Machine-learning estimates, not calculations

Formula, Space group, System, Functional, Result
4H-SiC, P63mc, "Ba on C's site next to vanadium (V, which isn't a vacancy) on Si's site", ML-estimated DFT-HSE06, binding energy (positive if they attract) (Ba_C(+1) + vanadium_Si(+1) → Ba_C–vanadium_Si(+2)) 1.58 eV
monoclinic HZO, Pc, "Y-Mn pair (Y_Hf–Mn_Zr), ordered arrangement of the alloy atoms", ML-estimated DFT-HSE06, binding energy (positive if they attract) (Mn_Zr(-1) + Y_Hf(-1) → Mn_Zr–Y_Hf(-2)) 0 eV
rock-salt magnesium oxide, -, Te-N pair (Te_O–N_O), ML-estimated DFT-HSE06, binding energy (positive if they attract) (N_O(+1) + Te_O(+3) → N_O–Te_O(+4)) 1.45 eV
2H-aluminum nitride, -, Sn-Ge pair (Sn_Al–Ge_Al), ML-DFT-HSE06, binding energy (positive if they attract) (Ge_Al(+1) + Sn_Al(-1) → Ge_Al–Sn_Al(0)) 0.68 eV